Compound, Space group, Method, ε_s
V3ZnS2O15, Cm, "ML-r2SCAN, with HSE06's ε∞", 12.9
La4CoCr3O12 (lanthanum cobalt chromium oxide), P-1, ML-r2SCAN+U and HSE06, 22.3
Bi2O2(SO4), C2/c, ML-DFT-r2SCAN, 43.6
LiNbO3-type nickel(II) titanate, -, ML-r2SCAN+U and HSE06, 21.0
Ba2MnWO6, Fm-3m, ML-PBEsol+U, 31.9
ordered Ba1.75Ca0.25AmPtO6, C2/m, ML-DFT-r2SCAN, 24.7
K2NaTlBr4 (potassium sodium thallium bromide), Pna21, ML-r2SCAN and r2SCAN+rVV10, 7.8
double perovskite Sr2YBiO6, -, ML-DFT-r2SCAN, 18.3